crystal & space group & theory & hole mass [m_e] \\
\hline
NaSr$_2$LaS$_4$ & P2/m & ML-r²SCAN+rVV10 & 1.38 \\